AlIrMn4N2 in P-6m2, hexagonal / ML-r²SCAN / bandgap calculated with spin–orbit coupling (SOC): 0.00 eV